Estimates, from a fitted model

Columns: ML-estimated formation enthalpy [eV/atom]; ML-estimated highest phonon frequency ω_max [cm⁻¹]; ML-estimated Debye characteristic temperature [kelvins]; ML-estimated volume per atom V₀ [Å³ per atom]
HoTe<sub>2</sub>Tl (#113) | -1.1 137 156 33
Be<sub>13</sub>Sb<sub>10</sub> | -0.03 498 349 18.0
DyH3 | -0.63 1501 428 9.6
Tm3Be2H3O5 | -2.7 1634 468 9.9
Mn4Ge2Tb | -0.41 296 362 15.8
CoPrSn<sub>2</sub> (#63) | -0.56 223 256 22
Ca<sub>8</sub>F<sub>35</sub>Mn<sub>2</sub>Ta<sub>3</sub> | -3.8 629 347 13.6
Mg<sub>2</sub>S<sub>4</sub>Ti | -1.5 427 400 19.9
FeNO<sub>4</sub> | -0.79 1459 366 12.2
LiBr<sub>0.53</sub>Cl<sub>0.47</sub> | -2.0 219 308 19.3
PRu<sub>3</sub> | -0.32 422 336 13.3
Cu<sub>3</sub>Sc | -0.22 247 333 14.0
Br<sub>15</sub>Nd<sub>2</sub>Sc<sub>3</sub> | -2.1 265 159 33
F<sub>3</sub>I | -1.3 601 174 17.3
Al<sub>6</sub>PS<sub>13</sub>Sm | -1.3 605 331 22
K3AlH6 | -0.32 1436 378 15.4
OS<sub>4</sub> | -0.32 868 194 23
Nd25FeO39 | -3.6 561 375 15.8
Br<sub>6</sub>IrRb<sub>2</sub> | -1.2 229 115 31
Cl<sub>6</sub>Cs<sub>2</sub>NdRb (#225) | -2.5 263 151 37
INi<sub>3</sub> | -0.09 259 233 15.7
LuAg5 | -0.18 186 216 18.6
SbIr | -0.33 211 256 18.9
LaSc | -0.07 170 201 31